# Properties predicted by machine learning for materials that may not exist

With ML-r²SCAN, we obtain for a dilute Ir dopant in V in Pm$\bar{3}$n an enthalpy of solution from the pure element of -2.15 eV.